Machine-learning estimates for materials that may not exist (not calculations).

| Crystal | Space group | Functional | Log moment slope with log volume |
|---|---|---|---|
| IrO4Sr2 | P4/mmm | ML-r2SCAN meta-GGA | 0.11 |
| FeGeIn2Li6Y6 | R-3 | ML-r2SCAN meta-GGA | 1.04 |